Estimated by a model fitted to DFT

Task: estimate the ML-predicted r2SCAN+rVV10 result for TiSi2(010) (Cmcm) on a cubic TaC(100) substrate.
Answer: W_sep 2.66 J/m²

Q: What does ML-predicted r2SCAN+rVV10 give for cubic LaRu2(111) on a tetragonal TiAl3(001) substrate?
A: The W_sep is 2.87 J/m².

Q: What does ML-predicted r2SCAN+rVV10 give for tetragonal SrHCl(001) on a cubic SrTe(100) substrate?
A: The W_sep is 0.24 J/m².

Q: What does ML-predicted r2SCAN+rVV10 give for tetragonal NiSi3P4(100) on a hexagonal BN(0001) substrate?
A: The W_sep is 0.24 J/m².

Task: estimate the ML-predicted r2SCAN+rVV10 result for Pbcn BiVO4(010) on P-3m1 HfSe2(0001).
Answer: W_sep 0.22 J/m²

Task: estimate the ML-predicted r2SCAN+rVV10 result for β-Ta2N(0001) on a B2 TbMg(100) substrate.
Answer: W_sep 3.67 J/m²

Task: estimate the ML-predicted r2SCAN+rVV10 result for Ti(0001) on SiO2(100) (rutile structure) (remark: this method failed a lab check: a work of adhesion's change between two substrates).
Answer: W_sep 2.23 J/m²

Q: What does ML-predicted r2SCAN+rVV10 give for orthorhombic HfTe5(010) on a hexagonal Zn(0001) substrate?
A: The W_sep is 0.33 J/m².

Q: What does ML-predicted r2SCAN+rVV10 give for cubic K2PdCl6(110) on an orthorhombic antiperovskite Sr3SiO(001) substrate?
A: The W_sep is 2.01 J/m².

Q: What does ML-predicted r2SCAN+rVV10 give for hexagonal Ti2GaC(0001) on a cubic GaN(110) substrate (remark: this method failed a lab check: work of separation)?
A: The W_sep is 3.58 J/m².

Q: What does ML-predicted r2SCAN+rVV10 give for tetragonal MoO2(101) on a hexagonal Hf(0001) substrate?
A: The W_sep is 4.44 J/m².

Q: What does ML-predicted r2SCAN+rVV10 give for TiSi2(111) (Fddd) on a cubic LuPd(100) substrate?
A: The W_sep is 2.99 J/m².

Q: What does ML-predicted r2SCAN+rVV10 give for tetragonal ZrS(001) on a tetragonal PdHg(110) substrate?
A: The W_sep is 0.94 J/m².

Q: What does ML-predicted r2SCAN+rVV10 give for L12 NbRh3(100) on an antiperovskite Na3OCl(100) substrate (remark: this method failed a lab check: work of separation)?
A: The W_sep is 2.04 J/m².

Q: What does ML-predicted r2SCAN+rVV10 give for hexagonal Co(10-10) on a marcasite-type NiSb2(010) substrate?
A: The W_sep is 2.32 J/m².

Task: estimate the ML-predicted r2SCAN+rVV10 result for P63/mmc Ti3Al(0001) on Imma BaAg2(011).
Answer: W_sep 1.93 J/m²